At the ML model of a dielectric-dependent hybrid+SOC level, the NaSbO3/KTaO3 heterojunction grown on GdScO3(001) (remark: this method failed a lab check) shows a VBO (first layer − the second layer) of -0.41 eV. According to an ML model of a dielectric-dependent hybrid+SOC, the SrHfO3/SrSn0.5Hf0.5O3 heterojunction grown on Sr0.5Pb0.5Zr0.75Ge0.25O3(001) (remark: this method failed a lab check) has a VBO (first layer − the second layer) of 0.18 eV. According to an ML model of a dielectric-dependent hybrid+SOC, the Ba0.5Ca0.5Sn0.75Ti0.25O3/NaSbO3 heterojunction grown on Ba0.5Ca0.5Sn0.75Ti0.25O3(001) (remark: this method failed a lab check) has a VBO (first layer − the second layer) of 0.14 eV. According to an ML model of a dielectric-dependent hybrid+SOC, the Sr0.5Ba0.5TiO3/YInO3 heterojunction grown on PrAlO3(001) (remark: this method failed a lab check) has a VBO (first layer − the second layer) of 0.08 eV. According to an ML model of a dielectric-dependent hybrid+SOC, SrSnO3/K0.5Na0.5TaO3 on KNbO3(001) (remark: this method failed a lab check) has a VBO (first layer − the second layer) of -0.48 eV. At the ML model of a dielectric-dependent hybrid+SOC level, the LaSc0.25Ga0.75O3/Ba0.5Sr0.5Zr0.75Sn0.25O3 heterojunction grown on Sr0.5Ca0.5SnO3(001) (remark: this method failed a lab check) shows a VBO (first layer − the second layer) of 0.57 eV. According to an ML model of a dielectric-dependent hybrid+SOC, LaInO3/CaTiO3 on Sr0.5Pb0.5SnO3(001) (remark: this method failed a lab check) has a VBO (first layer − the second layer) of -0.03 eV. According to an ML model of a dielectric-dependent hybrid+SOC, the BiSc0.25Al0.75O3/BaTiO3 heterojunction grown on LSAT(001) (remark: this method failed a lab check) has a VBO (first layer − the second layer) of 0.58 eV. At the ML model of a dielectric-dependent hybrid+SOC level, the KNbO3/BiSc0.75Al0.25O3 heterojunction grown on PrScO3(001) (remark: this method failed a lab check) shows a VBO (first layer − the second layer) of -0.53 eV. According to an ML model of a dielectric-dependent hybrid+SOC, the SrTi0.75Hf0.25O3/SrSnO3 heterojunction grown on LaScO3(001) (remark: this method failed a lab check) has a VBO (first layer − the second layer) of 0.81 eV. According to an ML model of a dielectric-dependent hybrid+SOC, the La0.5Bi0.5Ga0.75Sc0.25O3/PbTi0.5Hf0.5O3 heterojunction grown on Ba0.5Ca0.5ZrO3(001) (remark: this method failed a lab check) has a VBO (first layer − the second layer) of -0.33 eV. According to an ML model of a dielectric-dependent hybrid+SOC, the β-Al1.5In0.25Ga0.25O3/β-AlGa0.5In0.5O3 heterojunction grown on β-In0.25Ga1.75O3(010) (remark: this method failed a lab check) has a VBO (first layer − the second layer) of -0.11 eV. At the ML model of a dielectric-dependent hybrid+SOC level, the β-Ga1.75Al0.25O3/β-Ga2O3 heterojunction grown on β-AlIn0.25Ga0.75O3(010) (remark: this method failed a lab check) shows a VBO (first layer − the second layer) of 0.03 eV. According to an ML model of a dielectric-dependent hybrid+SOC, the Ca0.5Pb0.5Zr0.5Sn0.5O3/SrHf0.25Zr0.75O3 heterojunction grown on SrTiO3(001) (remark: this method failed a lab check) has a VBO (first layer − the second layer) of 1.44 eV. According to an ML model of a dielectric-dependent hybrid+SOC, PbZr0.25Ge0.75O3/LaAl0.25In0.75O3 on CaTiO3(001) (remark: this method failed a lab check) has a VBO (first layer − the second layer) of 0.55 eV. According to an ML model of a dielectric-dependent hybrid+SOC, La0.5Y0.5ScO3/LaAl0.5Sc0.5O3 on KSbO3(001) (remark: this method failed a lab check) has a VBO (first layer − the second layer) of 0.01 eV. At the ML model of a dielectric-dependent hybrid+SOC level, the K0.5Na0.5Ta0.5Nb0.5O3/Na0.5K0.5NbO3 heterojunction grown on AgNbO3(001) (remark: this method failed a lab check) shows a VBO (first layer − the second layer) of -0.09 eV. According to an ML model of a dielectric-dependent hybrid+SOC, the SrTi0.5Hf0.5O3/LaScO3 heterojunction grown on LaScO3(001) (remark: this method failed a lab check) has a VBO (first layer − the second layer) of -0.07 eV. According to an ML model of a dielectric-dependent hybrid+SOC, the Sr0.5Pb0.5Sn0.75Ti0.25O3/PbTiO3 heterojunction grown on AgNbO3(001) (remark: this method failed a lab check) has a VBO (first layer − the second layer) of -0.38 eV. At the ML model of a dielectric-dependent hybrid+SOC level, the KSb0.75Ta0.25O3/KSb0.25Ta0.75O3 heterojunction grown on Y0.5Bi0.5Ga0.25Lu0.75O3(001) (remark: this method failed a lab check) shows a VBO (first layer − the second layer) of -0.12 eV. At the ML model of a dielectric-dependent hybrid+SOC level, the PbTiO3/AgTaO3 heterojunction grown on LaGaO3(001) (remark: this method failed a lab check) shows a VBO (first layer − the second layer) of 0.54 eV. According to an ML model of a dielectric-dependent hybrid+SOC, KTaO3/La0.5Bi0.5ScO3 on AgTaO3(001) (remark: this method failed a lab check) has a VBO (first layer − the second layer) of -1.13 eV. At the ML model of a dielectric-dependent hybrid+SOC level, the β-AlGa0.5In0.5O3/β-Al1.25In0.5Ga0.25O3 heterojunction grown on β-AlIn0.25Ga0.75O3(−201) (remark: this method failed a lab check) shows a VBO (first layer − the second layer) of 0.13 eV. At the ML model of a dielectric-dependent hybrid+SOC level, β-Al1.25Ga0.75O3/β-Al1.5Ga0.5O3 on β-Al0.5Ga1.5O3(010) (remark: this method failed a lab check) shows a VBO (first layer − the second layer) of 0.07 eV. According to an ML model of a dielectric-dependent hybrid+SOC, the SrGeO3/K0.5Na0.5Ta0.25Nb0.75O3 heterojunction grown on LaScO3(001) (remark: this method failed a lab check) has a VBO (first layer − the second layer) of 0.19 eV. According to an ML model of a dielectric-dependent hybrid+SOC, the β-Al1.25In0.25Ga0.5O3/β-In0.25Al0.75GaO3 heterojunction grown on β-Al1.25Ga0.75O3(001) (remark: this method failed a lab check) has a VBO (first layer − the second layer) of -0.19 eV. According to an ML model of a dielectric-dependent hybrid+SOC, the β-AlGa0.5In0.5O3/β-Al1.5In0.25Ga0.25O3 heterojunction grown on β-Al0.25Ga1.75O3(001) (remark: this method failed a lab check) has a VBO (first layer − the second layer) of 0.36 eV. According to an ML model of a dielectric-dependent hybrid+SOC, the β-Ga0.75Al1.25O3/β-In0.25Al0.75GaO3 heterojunction grown on β-Ga2O3(−201) (remark: this method failed a lab check) has a VBO (first layer − the second layer) of -0.33 eV. According to an ML model of a dielectric-dependent hybrid+SOC, the CaTi0.75Hf0.25O3/SrTiO3 heterojunction grown on SrTiO3(001) (remark: this method failed a lab check) has a VBO (first layer − the second layer) of -0.37 eV. At the ML model of a dielectric-dependent hybrid+SOC level, the KSb0.5Ta0.5O3/KNb0.25Ta0.75O3 heterojunction grown on SrSnO3(001) (remark: this method failed a lab check) shows a VBO (first layer − the second layer) of -0.35 eV. According to an ML model of a dielectric-dependent hybrid+SOC, SrSn0.5Ti0.5O3/KTaO3 on Ba0.5Pb0.5TiO3(001) (remark: this method failed a lab check) has a VBO (first layer − the second layer) of -0.13 eV. At the ML model of a dielectric-dependent hybrid+SOC level, β-Al0.25In0.5Ga1.25O3/β-AlIn0.25Ga0.75O3 on β-Al0.5Ga1.5O3(010) (remark: this method failed a lab check) shows a VBO (first layer − the second layer) of 0.25 eV.